To the reader: each result here is what a machine-learned model estimates the named functional would give, not a calculation or measurement. Some random noise has been added.

According to ML-predicted r2SCAN, the dopant segregation energy for the Mg-on-Si substitution placed at the Mg-on-Si(110) interface (remark: an idealized interface) equals about -2.2 eV.
With the ML-predicted r2SCAN functional, the interfacial segregation energy for an interstitial H atom at the Si(110) face beneath a layer of PtTe2 (remark: an idealized interface) works out to about -1.8 eV.
At the ML-predicted r2SCAN level, the interfacial dopant segregation energy for the Hf interstitial at the interface of Mo3Si on Si(111) (remark: an idealized interface) is -2.1 eV.
Checked the ML-predicted r2SCAN solute segregation energy (energy with the dopant at its preferred interface site less that with it in the semiconductor) for an extra Nb atom between lattice sites at the interface that Si(001) forms with TaGe2 (remark: an idealized interface) and got -2.38 eV.
The ML-predicted r2SCAN prediction for the segregation energy per dopant atom of a substitutional In atom at the plane of contact between Mg2La (relaxed from COD 2206344) and Si(111) (remark: an idealized interface) is -1.6 eV.
With ML-predicted r2SCAN, the segregation energy (energy change on moving the dopant from inside the semiconductor to its most stable interface site) for the S interstitial at the interface that Si(110) forms with Lu (remark: an idealized interface) is about -4.65 eV.
The ML-predicted r2SCAN prediction for the interface segregation energy (lowest-energy interface site minus semiconductor bulk site) of the amorphous Lu0.8Nb0.2O1.7/Ge(001) heterointerface hosting the Na_i defect (remark: an idealized interface; a learned potential made the glass) is -2.9 eV.
Using ML-predicted r2SCAN, we find that the bulk-to-interface segregation energy for the S-on-Ge substitution at the boundary between Ge(001) and a film of amorphous SiO2 (remark: an idealized interface; a learned potential made the glass) is -1.74 eV.
Result for one Sc atom in an interstitial position placed at the amorphous La2O3-on-Si(001) interface (remark: an idealized interface; a learned potential made the glass), ML-predicted r2SCAN level, dopant segregation energy (best interface site relative to the semiconductor interior, negative if the interface is preferred): -1.4 eV.
The ML-predicted r2SCAN number for the dopant segregation energy (best interface site relative to the semiconductor interior, negative if the interface is preferred) of a single Mn interstitial at the interface of Si(001) with an overlayer of Hf3Si2 (remark: an idealized interface) is about -2.2 eV.
Note on Al at an interstitial site where CoSi2 (fluorite type) meets SiGe(110) (remark: an idealized interface): segregation energy (dopant energy at the best interface site minus that inside the semiconductor) with ML-predicted r2SCAN is -2.1 eV.
This section concerns a substitutional In atom at the boundary between Si(001) and a film of Er (remark: an idealized interface), whose best-site segregation energy in ML-predicted r2SCAN is -1.5 eV.
Checked the ML-predicted r2SCAN best-site segregation energy for substitutional Bi at the junction of LaGe (relaxed from COD 7222537) and Si(110) (remark: an idealized interface) and got about -1.6 eV.
The short answer is that the ML-predicted r2SCAN segregation energy (minimum dopant energy over interface sites minus its energy within the semiconductor) for a substitutional As atom at the plane of contact between CaGe and Si(110) (remark: an idealized interface) is -1.38 eV.
Q: What is the ML-predicted r2SCAN bulk-to-interface transfer energy (dopant energy at the best interface site minus that in the semiconductor) for an interstitial H atom located at the Si(110)/Gd3Si5 (AlB2 type with ordered vacancies) boundary (remark: an idealized interface)? A: -1.5 eV.
What does ML-predicted r2SCAN give for the interface segregation energy of the W_i defect at the interface of Si(001) with an overlayer of amorphous SnO2 (remark: an idealized interface; a learned potential made the glass)? 0.1 eV.
